Rough figures, taken from calculations and perturbed at random

corundum (Al2O3), Ti_Al substitutional defect paired with one Ca atom in place of a host Al atom at nearest-neighbour distance
functional: approximate HSE06
-1/-2 ionization level above the VBM: 6.38 eV